Properties predicted by machine learning for known or invented materials

ML-r2SCAN with HSE06 band edges run on Y3KGe2O8F2 (space group #15), F vacancy defect (remark: further charges may be stable) finished: (+/0) defect level above the top of the valence band = 4.95 eV
ML-HSE run on BiAcTe3 (space group R3m), F on Te's site (remark: further charges may be stable) finished: (+/0) defect level above the top of the valence band = 1.17 eV
ML-r2SCAN with HSE06 band edges run on Zn2CaAs2 (space group #164), Zn interstitial (remark: further charges may be stable) finished: (+/0) defect level above the top of the valence band = 0.56 eV
ML-HSE run on GdBO2Te (space group #36), substitutional Zr on the Gd site (remark: further charges may be stable) finished: (+/0) defect level above the top of the valence band = 1.54 eV
ML-r2SCAN with HSE06 band edges run on CuLaOS (space group #129), substitutional Zr on the La site (remark: further charges may be stable) finished: (+/0) defect level above the top of the valence band = 1.71 eV
ML-r2SCAN+rVV10 with HSE06 band edges run on SbAsO3 (space group #14), substitutional Sn on the Sb site (remark: further charges may be stable) finished: (+/0) defect level above the top of the valence band = 1.16 eV
ML-r2SCAN with HSE06 band edges run on BeAsP2 (space group #122), P-on-Be antisite (remark: further charges may be stable) finished: (+/0) defect level above the top of the valence band = 1.04 eV
ML-r2SCAN with HSE06 band edges run on ScBaF5 (space group #14), F vacancy defect (remark: further charges may be stable) finished: (+/0) defect level above the top of the valence band = 7.59 eV
ML-DD-RSH-CAM run on Ti2Ta2GdLaO12 (space group #6), interstitial H (remark: further charges may be stable) finished: (+/0) defect level above the top of the valence band = 4.51 eV
ML-r2SCAN with HSE06 band edges run on V7Li3O19 (space group #215), Li-on-vanadium antisite (remark: further charges may be stable) finished: (+/0) defect level above the top of the valence band = 1.38 eV
ML-r2SCAN with HSE06 band edges run on GaN (space group #186), interstitial H (remark: further charges may be stable) finished: (+/0) defect level above the top of the valence band = 2.93 eV
ML-r2SCAN with HSE06 band edges run on Li8CeSe6 (space group R-3), Se on Ce's site (remark: further charges may be stable) finished: (+/0) defect level above the top of the valence band = 0.58 eV
ML-HSE run on Al2GaAs3 (space group #9), substitutional O on the As site (remark: further charges may be stable) finished: (+/0) defect level above the top of the valence band = 1.07 eV
ML-HSE run on NbCu3Te4 (space group #215), interstitial H (remark: further charges may be stable) finished: (+/0) defect level above the top of the valence band = 0.58 eV
ML-HSE run on CaDy2TiO6 (space group R3), Dy on Ca's site (remark: further charges may be stable; 4f levels left out) finished: (+/0) defect level above the top of the valence band = 4.17 eV
ML-HSE run on Pt4Na3KAs4S8 (space group #1), Na-on-K antisite (remark: further charges may be stable) finished: (+/0) defect level above the top of the valence band = 0.15 eV
ML-HSE run on In4CdP4Se (space group #160), substitutional Sn on the In site (remark: further charges may be stable) finished: (+/0) defect level above the top of the valence band = 1.26 eV
ML-r2SCAN with HSE06 band edges run on CdBeSi2P4 (space group #82), substitutional In on the Cd site (remark: further charges may be stable) finished: (+/0) defect level above the top of the valence band = 2.04 eV
ML-DD-RSH-CAM run on RaCF (space group #1), F vacancy defect (remark: further charges may be stable) finished: (+/0) defect level above the top of the valence band = 4.64 eV
ML-DD-RSH-CAM run on LuGaZnO4 (space group #63), Ga-on-Zn antisite (remark: further charges may be stable) finished: (+/0) defect level above the top of the valence band = 5.36 eV
ML-r2SCAN with HSE06 band edges run on Na10Si4O13 (space group #2), substitutional Sr on the Na site (remark: further charges may be stable) finished: (+/0) defect level above the top of the valence band = 5.23 eV
ML-r2SCAN with HSE06 band edges run on BeCu2SiSe4 (space group #121), substitutional P on the Si site (remark: further charges may be stable) finished: (+/0) defect level above the top of the valence band = 0.54 eV
ML-r2SCAN with HSE06 band edges run on TaON (space group C2/m), Nd on Ta's site (remark: further charges may be stable; 4f levels left out) finished: (+/0) defect level above the top of the valence band = 1.04 eV
ML-r2SCAN with HSE06 band edges run on Ti2MgO5 (space group #63), substitutional Ir on the Mg site (remark: further charges may be stable) finished: (+/0) defect level above the top of the valence band = 3.32 eV